Q: What does ML-r2SCAN with HSE06's shift give for amorphous Al66Si30Hf4 oxynitride with 23% N (remark: a learned potential made the glass; this method failed a lab check)?
A: The estimated Tauc gap is 5.15 eV.

Task: estimate the ML-r2SCAN with HSE06's shift result for Hf–P–Sn–O–N glass (20.7 at.% Hf, 9.3 at.% P, 7 at.% Sn, 31.5 at.% O and 31.5 at.% N) (remark: a learned potential made the glass; this method failed a lab check).
Answer: estimated Tauc gap 3.27 eV

Q: What does ML-r2SCAN with HSE06's shift give for amorphous Si67Zn33 oxide (remark: a learned potential made the glass; this method failed a lab check)?
A: The estimated Tauc gap is 4.63 eV.

Task: estimate the ML-r2SCAN with HSE06's shift result for Al37.7Sr2.8O59.4 glass (remark: a learned potential made the glass; this method failed a lab check).
Answer: estimated Tauc gap 5.49 eV

Q: What does ML-r2SCAN with HSE06's shift give for Ge28.8Sc5.5O65.8 glass (remark: a learned potential made the glass; this method failed a lab check)?
A: The estimated Tauc gap is 4.72 eV.

Task: estimate the ML-r2SCAN with HSE06's shift result for amorphous Y54Sc27Zr12La7 oxide (remark: a learned potential made the glass; this method failed a lab check).
Answer: estimated Tauc gap 5.31 eV

Q: What does ML-r2SCAN with HSE06's shift give for amorphous As35Sb22S38Te5 (remark: a learned potential made the glass; this method failed a lab check)?
A: The estimated Tauc gap is 1.19 eV.

Q: What does ML-r2SCAN with HSE06's shift give for Ti15.4Ta10.2P5.2O69.2 glass (remark: a learned potential made the glass; this method failed a lab check)?
A: The estimated Tauc gap is 4.25 eV.

Task: estimate the ML-r2SCAN with HSE06's shift result for GaS glass (atomic ratio Ga:S = 42:58) (remark: a learned potential made the glass; this method failed a lab check).
Answer: estimated Tauc gap 2.53 eV

Q: What does ML-r2SCAN with HSE06's shift give for Ta21.4Si8.3O70.2 glass (remark: a learned potential made the glass; this method failed a lab check)?
A: The estimated Tauc gap is 4.87 eV.

Q: What does ML-r2SCAN with HSE06's shift give for LiTeS glass (atomic ratio Li:Te:S = 25:61:14) (remark: a learned potential made the glass; this method failed a lab check)?
A: The estimated Tauc gap is 0.87 eV.

Task: estimate the ML-r2SCAN with HSE06's shift result for Si20Y12.2Ca4.8O63 glass (remark: a learned potential made the glass; this method failed a lab check).
Answer: estimated Tauc gap 6.39 eV